According to ML-r2SCAN with hybrid band edges, the GaN/amorphous Rh$_{0.8}$Si$_{0.2}$O$_{0.97}$N$_{0.42}$ interface (remark: a learned potential made the glass; this method failed a lab check) has a CBO (Rh$_{0.8}$Si$_{0.2}$O$_{0.97}$N$_{0.42}$ relative to GaN) of 0.52 eV.
At the ML-r2SCAN with hybrid band edges level, amorphous Ti0.7Hf0.3Se2 on 4H-SiC (remark: a learned potential made the glass; this method failed a lab check) shows a CBO (Ti$_{0.7}$Hf$_{0.3}$Se$_2$ relative to 4H-SiC) of 0.14 eV.
According to ML-r2SCAN with hybrid band edges, the monolayer MoS$_2$/amorphous P$_{0.8}$Ga$_{0.2}$O$_{2.3}$ interface (remark: a learned potential made the glass; this method failed a lab check) has a CBO (P$_{0.8}$Ga$_{0.2}$O$_{2.3}$ relative to MoS$_2$) of 2.42 eV.
At the ML-r2SCAN with hybrid band edges level, the GaN/amorphous Ba$_{0.7}$Bi$_{0.3}$O$_{1.15}$ interface (remark: a learned potential made the glass; this method failed a lab check) shows a CBO (Ba$_{0.7}$Bi$_{0.3}$O$_{1.15}$ relative to GaN) of 0.69 eV.
At the ML-r2SCAN with hybrid band edges level, the monolayer WSe$_2$/amorphous Hf$_{0.6}$B$_{0.4}$O$_{1.8}$ interface (remark: a learned potential made the glass; this method failed a lab check) shows a CBO (Hf$_{0.6}$B$_{0.4}$O$_{1.8}$ relative to WSe$_2$) of 1.66 eV.
According to ML-r2SCAN with hybrid band edges, the Ge/amorphous Sr$_{0.7}$Al$_{0.3}$O$_{1.15}$ interface (remark: a learned potential made the glass; this method failed a lab check) has a CBO (Sr$_{0.7}$Al$_{0.3}$O$_{1.15}$ relative to Ge) of 2.31 eV.
According to ML-r2SCAN with hybrid band edges, amorphous Ta0.7Hf0.3O2.35 on monolayer WS2 (remark: a learned potential made the glass; this method failed a lab check) has a CBO (Ta$_{0.7}$Hf$_{0.3}$O$_{2.35}$ relative to WS$_2$) of 0.93 eV.
According to ML-r2SCAN with hybrid band edges, the SiGe$_3$/amorphous Si$_{0.9}$Ca$_{0.1}$O$_{1.9}$ interface (remark: a learned potential made the glass; this method failed a lab check) has a CBO (Si$_{0.9}$Ca$_{0.1}$O$_{1.9}$ relative to SiGe$_3$) of 3.66 eV.
According to ML-r2SCAN with hybrid band edges, the Ge/amorphous Ti$_{0.8}$Al$_{0.2}$O$_{1.9}$ interface (remark: a learned potential made the glass; this method failed a lab check) has a CBO (Ti$_{0.8}$Al$_{0.2}$O$_{1.9}$ relative to Ge) of 1.25 eV.
At the ML-r2SCAN with hybrid band edges level, the InGaAs$_2$/amorphous Si$_{0.7}$Zr$_{0.3}$O$_{1.45}$N$_{0.36}$ interface (remark: a learned potential made the glass; this method failed a lab check) shows a CBO (Si$_{0.7}$Zr$_{0.3}$O$_{1.45}$N$_{0.36}$ relative to InGaAs$_2$) of 3.26 eV.
At the ML-r2SCAN with hybrid band edges level, the GaN/amorphous Mg$_{0.6}$Hf$_{0.4}$O$_{1.4}$ interface (remark: a learned potential made the glass; this method failed a lab check) shows a CBO (Mg$_{0.6}$Hf$_{0.4}$O$_{1.4}$ relative to GaN) of 1.58 eV.
At the ML-r2SCAN with hybrid band edges level, the Ga$_2$AsP/amorphous Al$_{0.6}$P$_{0.4}$O$_{1.16}$N$_{0.5}$ interface (remark: a learned potential made the glass; this method failed a lab check) shows a CBO (Al$_{0.6}$P$_{0.4}$O$_{1.16}$N$_{0.5}$ relative to Ga$_2$AsP) of 2.58 eV.
At the ML-r2SCAN with hybrid band edges level, amorphous Si1O1.71N0.19 on Si (remark: a learned potential made the glass; this method failed a lab check) shows a CBO (Si$_1$O$_{1.71}$N$_{0.19}$ relative to Si) of 2.92 eV.
According to ML-r2SCAN with hybrid band edges, the 4H-SiC/amorphous Sn$_x$Zr$_{1-x}$O$_2$ (x = 0.8) interface (remark: a learned potential made the glass; this method failed a lab check) has a CBO (Sn$_{0.8}$Zr$_{0.2}$O$_2$ relative to 4H-SiC) of -1.57 eV.
At the ML-r2SCAN with hybrid band edges level, the InAs/amorphous Nb$_{0.9}$Ti$_{0.1}$O$_{2.45}$ interface (remark: a learned potential made the glass; this method failed a lab check) shows a CBO (Nb$_{0.9}$Ti$_{0.1}$O$_{2.45}$ relative to InAs) of 2.00 eV.
According to ML-r2SCAN with hybrid band edges, amorphous Ge0.7Lu0.3O2 on Ge7Sn (remark: a learned potential made the glass; this method failed a lab check) has a CBO (Ge$_{0.7}$Lu$_{0.3}$O$_2$ relative to Ge$_7$Sn) of 2.00 eV.